{"compound": "Li4Mg2As2S", "space_group": "P-3m1, no. 164", "method": "ML-r2SCAN+rVV10", "bulk modulus [GPa]": 47.4}
{"compound": "lanthanum tin antimonide La2SnSb", "space_group": "Cmcm, no. 63", "method": "ML-r2SCAN+rVV10", "bulk modulus [GPa]": 57}
{"compound": "Zr3Ta2C2O2", "space_group": "P-3m1", "method": "ML-DFT-r2SCAN", "bulk modulus [GPa]": 220}
{"compound": "Pd-Pb-Bi compound Pd3Pb3Bi4", "space_group": "Cmcm, no. 63", "method": "ML-DFT-r2SCAN", "bulk modulus [GPa]": 68}